Estimates from a network trained on simulations for possibly hypothetical materials (not simulated directly)

Crystal & Space group & Functional & RI \\
\hline
tetragonal Ba$_{6}$O$_{8}$V & I4/mmm & ML-HSE06 hybrid DFT & 2.0 \\
monoclinic Be$_{15}$EuO$_{16}$ & Cm & ML-HSE06, on the structure from r2SCAN, of the electrons alone, at long wavelengths & 1.7 \\
orthorhombic AlInS$_{3}$ & Cmc2$_{1}$ & ML-HSE06 hybrid DFT & 2.4 \\
hexagonal KNSn & P6$_{3}$mc & ML-r2SCAN, of the electrons alone, at long wavelengths & 2.6 \\
La4Hf3VPO17 & Pmna & ML-r2SCAN, of the electrons alone, at long wavelengths & 2.0 \\
tetragonal As$_{2}$Rb$_{2}$Ti & P4$_{2}$/mcm & ML-r2SCAN, of the electrons alone, at long wavelengths & 2.8 \\
trigonal Ba$_{2}$Mg$_{3}$O$_{9}$Sr$_{4}$ & P321 & ML-HSE06 hybrid DFT & 1.8 \\
tetragonal Ca$_{2}$OTe & P4/nmm & ML-r2SCAN and r2SCAN+rVV10 & 2.3 \\
orthorhombic LiSrTe$_{3}$Y & Cmcm & ML-r2SCAN and r2SCAN+rVV10 & 2.6 \\
orthorhombic Ba$_{3}$Ca$_{3}$Ge$_{2}$O$_{15}$Sb$_{2}$ & P2$_{1}$2$_{1}$2$_{1}$ & ML-HSE06 hybrid DFT & 1.8 \\
rhombohedral CsFe$_{3}$H$_{6}$O$_{14}$Se$_{2}$ & R-3m & ML-HSE06 hybrid DFT & 1.8 \\
monoclinic F$_{6}$MgNiZn & Cm & ML-HSE06 hybrid DFT & 1.48 \\
tetragonal MgO$_{9}$V$_{4}$ & P4/n & ML-PBEsol+U & 2.2 \\
trigonal Cl$_{6}$MgPdZn & P312 & ML-r2SCAN meta-GGA & 1.9 \\
Na2ZnScF7 & Imma & ML-HSE06 hybrid DFT & 1.42 \\
triclinic As$_{2}$Cd$_{2}$O$_{5}$ & P-1 & ML-r2SCAN+U and HSE06 & 1.9 \\